Estimates from a network trained on simulations for real and hypothetical materials

Q: What does ML-r²SCAN+U and HSE06 give for F4ReSb (I41/amd, tetragonal)?
A: The wavenumber of the most intense infrared band is 355 cm-1.

Q: What does ML-r²SCAN+rVV10 and r²SCAN give for Cs2Pt3Se4 (Fmmm)?
A: The wavenumber of the most intense infrared band is 190 cm-1.

Q: What does ML-r²SCAN+U and HSE06 give for Bi6Mn3NiO25W2Zr3 (Ima2, orthorhombic)?
A: The wavenumber of the most intense infrared band is 347 cm-1.

Q: What does ML-DFT-r2SCAN give for K2Zn3O4 (C2/c)?
A: The wavenumber of the most intense infrared band is 377 cm-1.

Task: estimate the ML-DFT-r2SCAN result for Ba2Ca3V4B6O24 (R-3).
Answer: wavenumber of the most intense infrared band 1176 cm-1

Task: estimate the ML-DFT-r2SCAN result for C2O12Si2W (Pbcn, orthorhombic).
Answer: wavenumber of the most intense infrared band 1334 cm-1

Task: estimate the ML-r²SCAN+U and HSE06 result for AlCa2O5V (Cm, monoclinic).
Answer: wavenumber of the most intense infrared band 597 cm-1

Q: What does ML-r²SCAN+U and HSE06 give for LiCo2As3O10 (P21/m)?
A: The wavenumber of the most intense infrared band is 807 cm-1.